Compound; Space group; System; Functional; Result
O₆PbSiTe; P312, trigonal; -; ML-r2SCAN; lattice contribution to the thermal conductivity at 300 K (directional average, single isotope per element, r2SCAN + BTE) 6.1 W/m-K
AuO₆RuTe; P3̄1c, trigonal; for T = 300 K; ML-r2SCAN; isotope-pure lattice thermal conductivity (LTC) 5.3 W/m-K
Ba₄Fe₄O₁₇Sc₃Tm; R3, rhombohedral; -; ML-r2SCAN; lattice contribution to the thermal conductivity at 300 K (directional average, single isotope per element, r2SCAN + BTE) 2.92 W/m-K
Cs6CrMo2Se4S8; C222; at 300 K; ML-r2SCAN+rVV10; isotope-pure lattice thermal conductivity (LTC) 0.39 W/m-K
AlCa₂S₅Y; Cmc2₁, orthorhombic; for T = 300 K; ML-r2SCAN+rVV10; isotope-pure lattice thermal conductivity (LTC) 1.93 W/m-K
LaYSi₃HC₂N₃; Pca2₁, orthorhombic; temperature: 300; ML-r2SCAN; lattice contribution to the thermal conductivity at 300 K (directional average, single isotope per element, r2SCAN + BTE) 8.4 W/m-K
Na₄PuS₈Sc₃; R3̄m, rhombohedral; for T = 300 K; ML-r2SCAN+rVV10; isotope-pure lattice thermal conductivity (LTC) 3.7 W/m-K
LaO₆SbW; P312, trigonal; for T = 300 K; ML-r2SCAN; isotope-pure lattice thermal conductivity (LTC) 2.14 W/m-K
Be₆O₂₀Sr₉Zn₅; P2₁, monoclinic; for T = 300 K; ML-r2SCAN; isotope-pure lattice thermal conductivity (LTC) 1.61 W/m-K
CaSnZrO6; P-31c; at 300 K; ML-r2SCAN+U; isotope-pure lattice thermal conductivity (LTC) 4.4 W/m-K
Dy₂O₂Se; P3̄m1, trigonal; for T = 300 K; ML-r2SCAN; isotope-pure lattice thermal conductivity (LTC) 15.6 W/m-K
AgBiS₄Zn₂; I4̄2m, tetragonal; for T = 300 K; ML-r2SCAN; isotope-pure lattice thermal conductivity (LTC) 1.61 W/m-K
CsTlTe; Pnma; temperature: 300; ML-r2SCAN; lattice contribution to the thermal conductivity at 300 K (directional average, single isotope per element, r2SCAN + BTE) 0.301 W/m-K
SrMo4Re2Se8; P-1; at 300 K; ML-r2SCAN; isotope-pure lattice thermal conductivity (LTC) 1.54 W/m-K
CuO₄WZn; Imma, orthorhombic; for T = 300 K; ML-r2SCAN+U; isotope-pure lattice thermal conductivity (LTC) 4.0 W/m-K
ZnGeSeS2; P21/c; -; ML-r2SCAN+rVV10; lattice contribution to the thermal conductivity at 300 K (directional average, single isotope per element, r2SCAN + BTE) 3.8 W/m-K